Estimates from a network trained on simulations for possibly hypothetical materials (not calculations)

We ran ML-r2SCAN+rVV10 on amorphous Si-Zn-Ca-O (cation ratio Si:Zn:Ca = 39:35:26) (remark: a learned potential made the glass) and found that its density is 3.49 g/cm³.
We ran ML-r2SCAN with HSE06 band edges on Pt3In on c-BN(110) (remark: this method failed a lab check) and found that its Schottky barrier to the conduction band is 2.76 eV.
We ran ML-r2SCAN+rVV10 with HSE06 band edges on a CrB (010) (Cmcm)/SrIn₂O₄ (100) (Pnma) Schottky contact (remark: this method failed a lab check) and found that its Schottky barrier to the conduction band is 0.13 eV.
When In₄AgPt₈Au₃ [Cm, no. 8] is calculated with ML-r2SCAN meta-GGA, the predicted electronic band gap is 0.00 eV.
We ran ML-GGA-PBEsol on CuScS2 [P2/m] and found that its heat of formation is -1.33 eV/atom.
We ran ML-r2SCAN meta-GGA on a (112̄0)-oriented surface of TlAgIrF₆ [R3m, no. 160] (from the bulk band edges) and found that its ionisation energy is 6.39 eV.
When Mg3CdSe2S2 [Cmc21] is calculated with ML-r2SCAN meta-GGA, the average electron effective mass is 0.239 m_0.
When a neutral Fe vacancy in ZrFeZn11 [C2/m] (Fe-rich) is calculated with ML-r2SCAN meta-GGA, the defect formation enthalpy ΔHf is 0.68 eV.